Output of a DFT surrogate for materials that may not exist

compound  symmetry  system  method  remark  result
Ca6FeVO8  Cmmm  -  ML-r2SCAN+U  -  valence-band hole effective mass 10.5 mₑ
Sr3In2Ag3Sn22Pd6  P3  -  ML-r2SCAN  -  Drude plasma frequency 3.12 eV
CaPd3Ga2  P4/mbm  (211) surface plane  ML-r2SCAN  -  γ_surf 1.18 J/m2
melt-quenched amorphous Se35W27Ge26La12  -  -  ML-r2SCAN  a learned potential made the glass  DC dielectric constant 18.9
Mg3(AsO4)2  P2_1/c  -  ML-HSE06  -  electronic part of the relative permittivity (ε_el) 2.66
Fd-3m MgAl2O4(110) on P-3m1 HfSe2(0001)  -  -  ML-r2SCAN+rVV10  this method failed a lab check  ideal work of separation (W_sep) 0.30 J/m2
melt-quenched amorphous Ga2O3–ZrO2–Nb2O5 (27.9 mol% Ga2O3, 57.1 mol% ZrO2, 15 mol% Nb2O5)  -  -  ML-r2SCAN+rVV10  a learned potential made the glass  ΔE_f -2.90 eV atom⁻¹
melt-quenched amorphous SiO2-Al2O3-SrO (molar ratio 93.3:3.6:3.1)  -  -  ML-r2SCAN  a learned potential made the glass  formation energy E_f -2.94 eV atom⁻¹
FeCo3Cu8As4Au12  Fd-3m  -  ML-r2SCAN+U+rVV10  -  estimated energy gap 0.00 eV
Cu  Fm-3m  dilute limit of P doping  ML-r2SCAN  -  solution energy relative to the elemental solute 0.19 eV
Lu6In5RhO18  Cm  Mg on In's site  ML-r2SCAN+rVV10 with HSE06 band edges  further charges may be stable  (0/−1) thermodynamic transition level above the valence band edge 0.99 eV
RhGe2  C2/m  -  ML-r2SCAN  -  resistivity ρ at 300 K 41.3 μΩ-cm
Al0.6875Ga0.3125As0.4375Sb0.5625/In0.5Al0.1875Ga0.3125P heterojunction (substrate: Ge(110))  -  -  ML-HSE06 + SOC  this method failed a lab check  conduction band discontinuity ΔE_c (positive if higher in In0.5Al0.1875Ga0.3125P) 0.27 eV
La4AgGa  Pca2_1  neutral La vacancy defect, La-rich conditions  ML-r2SCAN  -  defect formation energy 1.53 eV
Sr3ZnPtO6  R-3c  neutral Zn vacancy, Zn-rich  ML-r2SCAN  -  defect formation energy 4.12 eV
Hf6Sb2P4S3  P-1  -  ML-r2SCANh  without LO-TO splitting  highest phonon wavenumber at q = 0 (without LO–TO splitting) 399 cm⁻¹
ordered Ba0.5Ca0.5SiO3  P4/mmm  (101) surface plane, from the bulk band edges  ML-HSE06  -  IP 6.38 eV
film of MoSe2(0001) [P6_3/mmc] on MgBr2(0001) [P-3m1]  -  -  ML-r2SCAN+rVV10 with HSE06 band edges  -  valence band discontinuity ΔE_v (positive if higher in MoSe2) 2.62 eV
Ag(100)–ZrSe2 monolayer interface  -  -  ML-r2SCAN+rVV10  -  W_ad (unrelaxed) 0.85 J/m2
monolayer ZrSe2 on Co(0001)  -  -  ML-r2SCAN+rVV10  -  W_ad (unrelaxed) 1.23 J/m2
LaAgZnSn2  P4/nmm  -  ML-r2SCAN  -  K_0 69 GPa
NaIn3Ag2Se4S2  P63/mmc  -  ML-HSE06  -  estimated energy gap 0.81 eV
FeN  Pnma  -  ML-r2SCAN, quasi-harmonic to first order  -  α_V/3 at 300 K (r2SCAN) 6.0 ppm/K
BaSiSeS2  Pnma  -  ML-r2SCAN  -  electron effective mass 0.90 mₑ
YGaO3  Pnma  (001) surface plane  ML-r2SCAN+U  -  γ_surf 1.58 J/m2
In0.0625Ga0.9375P0.9375Sb0.0625/Al0.9375Ga0.0625As0.8125P0.1875 heterojunction (substrate: GaAs(001))  -  -  ML-HSE06 + SOC  this method failed a lab check  conduction band discontinuity ΔE_c (positive if higher in Al0.9375Ga0.0625As0.8125P0.1875) -0.08 eV
Bi6IrO12  R-3  O vacancy (v_O) diffusion, ion charge: -2, path: the easiest  ML-HSE06 on a learned potential's paths  -  migration barrier 0.91 eV
amorphous Ge14Sb21S65  -  -  an ML model of a learned potential  -  mass density (ρ) 3.29 g/cm^3
Ca2Zr2TeO8  P-1  -  ML-r2SCAN+rVV10  -  formation energy -3.03 eV atom⁻¹
film of NaCl(110) [Fm-3m] on Te(10-10) [P3_121]  -  -  ML-r2SCAN+rVV10 with HSE06 band edges  -  valence band discontinuity ΔE_v (positive if higher in NaCl) -3.03 eV
Ac2TiO5  Pnma  N substituting for O, growth conditions giving the lowest defect formation energy  ML-r2SCAN with HSE06 band edges  further charges may be stable  formation energy with the Fermi level at midgap 1.18 eV
Lu5CN4  P4/nmm  (102) surface  ML-r2SCAN  -  E_vac − E_F 3.37 eV